formula & symmetry & system & functional & remark & result \\
\hline
a-B0.37Si0.35Y0.28Ox & - & - & ML-r2SCAN+rVV10 & a learned potential made the glass & E 72 GPa \\
gallium orthotantalate (GaTaO4) & Pbcn & neutral oxygen monovacancy (VO), O-rich regime & ML-r²SCAN & - & energy of formation 5.54 eV \\